These calculated values have been blurred a little, so none is exact.

With exchange and correlation described by approximate HSE06, the metastable charge-state transition level (4+/5+) under the CBM for the H$_{i}$–N$_{O}$ complex in polar orthorhombic HfO$_{2}$ (Pca2$_{1}$) is about 5.53 eV.
The metastable charge-state transition level (3−/2−) under the CBM for the Sn$_{Hf}$–Mg$_{Hf}$ complex in monoclinic HfO$_{2}$, according to approximate HSE06, is 0.55 eV.
The value we adopt for the approximate HSE06 metastable charge-state transition level (0/1+) under the CBM of the Cl$_{Te}$–Al$_{Zn}$ complex in sphalerite ZnTe (remark: the host may rearrange around Al_Zn–Cl_Te(0); Al_Zn–Cl_Te can rearrange into a lower defect) is about 1.0 eV.
Property: metastable charge-state transition level (2+/3+) under the CBM; system: Hf on Al's site next to N on O's site in α-Al2O3 (R-3c); approximate HSE06 value: about 7.86 eV.
We report the approximate HSE06 metastable charge-state transition level (2+/3+) under the CBM for the V$_{O}$–V$_{O}$ complex in tetragonal ZrSiO$_{4}$ (I4$_{1}$/amd) as about 4.5 eV.
Approximate HSE06 puts the metastable charge-state transition level (3−/2−) under the CBM for the Sc$_{Hf}$–Ga$_{Hf}$ complex in monoclinic HfZrO$_{4}$ (Pc, ordered mixed crystal) at about -0.13 eV.
In approximate HSE06, the metastable charge-state transition level (0/1+) under the CBM associated with the F$_{O}$–C$_{O}$ complex in monoclinic HfZrO$_{4}$ (Pc, ordered mixed crystal) is about 2.6 eV.
If you need the metastable charge-state transition level (0/1+) under the CBM for the Mg$_{Zr}$–Cl$_{O}$ complex in monoclinic ZrO$_{2}$ (remark: the host may rearrange around Cl_O–Mg_Zr(+1)), approximate HSE06 gives 3.6 eV.
What does approximate HSE06 give for the metastable charge-state transition level (3−/2−) under the CBM of the Ga$_{Hf}$ defect in monoclinic HfZrO$_{4}$ (Pc, ordered mixed crystal) (remark: some electrons of Ga_Hf(-3) may be the host's own; the host may rearrange around Ga_Hf(-3))? about 0.8 eV.
